Estimates for ideal, clean interfaces

1. Pm-3n V3Ge(110) on P63/mmc BaAgSb(10-10): surrogate r²SCAN+rVV10 (remark: this method failed a lab check: work of separation) interfacial work of separation 1.8 J/m^2
2. Fm-3m ThGe(100)/P-3m1 CaO2H2(0001) interface: surrogate r²SCAN+rVV10 (remark: this method failed a lab check: work of separation) interfacial work of separation 0.6 J/m^2
3. Cmcm Hf3AlN(001) on Im-3m Li(110): surrogate r²SCAN+rVV10 interfacial work of separation 1.9 J/m^2
4. interface between NiAl(110) and LaOCl(001) (matlockite type): surrogate r²SCAN+rVV10 (remark: this method failed a lab check: a work of adhesion's change between two substrates) interfacial work of separation 0.3 J/m^2
5. Pm-3m YbHg(111)/Fm-3m LaP(100) interface: surrogate r²SCAN+rVV10 (remark: this method failed a lab check: work of separation) interfacial work of separation 1.3 J/m^2
6. Cmcm YGe(001)/P-3m1 SrMg2Sb2(0001) interface: surrogate r²SCAN+rVV10 (remark: this method failed a lab check: work of separation) interfacial work of separation 1.1 J/m^2
7. C2/m Ni3Sn4(20-1) on P63/mmc Tl(0001): surrogate r²SCAN+rVV10 interfacial work of separation 1.3 J/m^2
8. interface between CuZn(110) and Nb2C(01−12) (anti-CdI2 type): surrogate r²SCAN+rVV10 (remark: this method has passed no lab check, and failed one on pairs that react) interfacial work of separation 3.1 J/m^2
9. P4_2/mnm MoO2(100)/R-3 MnTiO3(01-12) interface: surrogate r²SCAN+rVV10 (remark: this method failed a lab check: work of separation) interfacial work of separation 2 J/m^2
10. Pm-3n Nb3Ge(111)/P6/mmm YGa2(11-20) interface: surrogate r²SCAN+rVV10 interfacial work of separation 3.3 J/m^2
11. P3_221 SiO2(10-10)/Fm-3m Rb2S(111) interface: surrogate r²SCAN+rVV10 interfacial work of separation 1.1 J/m^2
12. Pm-3m Ti3InN(110)/Fd-3m Ge(100) interface: surrogate r²SCAN+rVV10 (remark: this method failed a lab check: work of separation) interfacial work of separation 4.1 J/m^2